Calculated results with some random noise added

When a zirconium-for-hafnium substitution neighboring a strontium-for-hafnium substitution in monoclinic hafnium oxide is calculated with approximate HSE06 (remark: the host may rearrange around Sr_Hf–Zr_Hf(+1)), the trap level E_t − E_v (+/0) is 0.45 eV.